{"compound": "Hf3ScN4", "space_group": "R-3m", "system": "(01-15) surface", "method": "ML-DFT-r2SCAN", "surface energy γ [J m-2]": 2.0}
{"compound": "a-Hf0.85Te0.15Ox", "method": "ML-DFT-r2SCAN", "remark": "a learned potential made the glass", "static relative permittivity": 19}
{"compound": "VIr on β-Ga2O3(010)", "method": "ML-r2SCAN with HSE06 band edges", "remark": "this method failed a lab check", "electron Schottky barrier [eV]": 0.3}
{"compound": "R-3m Sr3P2O8(0001) on Fm-3m HgF2(100)", "method": "ML-r2SCAN+rVV10", "remark": "this method failed a lab check", "work of interfacial separation [J m-2]": 0.8}
{"compound": "Si15H10F3N5O2", "space_group": "P-1", "method": "ML-DFT-HSE06", "estimated VBM–CBM gap [eV]": 2.8}
{"compound": "K3AlSb2", "space_group": "Ibam", "method": "ML-r2SCAN+rVV10", "me* [m0]": 0.4}
{"compound": "Ca2SiS4", "space_group": "Pnma", "system": "calcium vacancy (V_Ca)", "method": "ML-DFT-HSE06", "remark": "further charges may be stable", "(0/-1) acceptor level above the valence band [eV]": 1.2}
{"compound": "AlAsSb (Sb content 25%)/GaSb (substrate: CdS0.625Te0.375(110))", "method": "ML-HSE06+SOC", "remark": "this method failed a lab check", "conduction band step from AlAs0.75Sb0.25 to GaSb [eV]": 0.1}
{"compound": "Mo7O18(PO4)2", "space_group": "P321", "method": "ML-r2SCAN+U", "static dielectric constant ε0": 14}
{"compound": "Tl2TmInS4", "space_group": "C2/m", "method": "ML-DFT-r2SCAN", "static dielectric constant ε0": 30}
{"compound": "YTlV2O8", "space_group": "I-4m2", "method": "ML-DFT-r2SCAN", "me* [m0]": 0.9}
{"compound": "C10H12MgN10O4S2", "space_group": "P2_1/c", "method": "ML-r2SCAN+rVV10", "me* [m0]": 8}